Rough figures, taken from calculations and perturbed at random.

With exchange and correlation described by approximate hybrid DFT (HSE06), the donor level (+/0) below E_c for a C_i-Ga_Si pair in 4H-carborundum is 1.58 eV.
What does approximate hybrid DFT (HSE06) give for the double acceptor level (-/2-) below E_c of a N_Si-Au_Si pair in elemental silicon (remark: at or just beyond a band edge in HSE06)? about 0.0 eV.
Approximate r2SCAN+rVV10 puts the work per unit area to rigidly separate the interface for a Ga(010) contact to 1L-WS2 at 0.68 J/m².
Evaluating the E_b (energy cost of separating the pair) for (Al_Si–Sc_Si)^{0} formed from Al_Si^{0} + Sc_Si^{0} for a Sc_Si-Al_Si pair in 4H-carborundum with approximate hybrid DFT (HSE06) gives about 0.30 eV.
Question: For interstitial B diffusion in bulk 2H-tungsten(IV) selenide (P63/mmc, 1- charge state), what is the (0 0 1) in-plane migration barrier in approximate DFT (r2SCAN)? Answer: about 1.64 eV.
The approximate HSE06 + spin-orbit coupling result for the valence band discontinuity ΔE_v (positive if higher in Zn0.0625Mg0.9375Se) of the interface of ZnMgSe (6.25% Zn) with ZnSeTe (50% Te) on a (001) InP substrate is about -1.52 eV.
